Properties predicted by machine learning (not simulated directly)

ML-r²SCAN with HSE06 band edges run on TaNi2Ga/6H-SiC (0001) Schottky contact (remark: this method failed a lab check) finished: n-type SBH = 0.7 eV
ML-r²SCAN with HSE06 band edges run on YPb3/ZnO (0001) Schottky contact (remark: this method failed a lab check) finished: n-type SBH = -0.5 eV
ML-r²SCAN with HSE06 band edges run on Ni2P on ZnO(10-10) (remark: this method failed a lab check) finished: n-type SBH = 0.1 eV
ML-r²SCAN with HSE06 band edges run on WNi4 on Si(110), with segregated Bi (remark: this method failed a lab check) finished: n-type SBH = 0.5 eV
ML-r²SCAN with HSE06 band edges run on Ru2Si on 6H-SiC(0001) (remark: this method failed a lab check) finished: n-type SBH = 1.1 eV
ML-r²SCAN with HSE06 band edges run on ErSb/AlGaN2 (000-1) Schottky contact (remark: this method failed a lab check; 4f levels left out) finished: n-type SBH = 1.8 eV
ML-r²SCAN with HSE06 band edges run on ScIr2/AlP (001) Schottky contact (remark: this method failed a lab check) finished: n-type SBH = 0.5 eV
ML-r²SCAN with HSE06 band edges run on MgEr on InAs(001) (remark: this method failed a lab check; 4f levels left out) finished: n-type SBH = -0.6 eV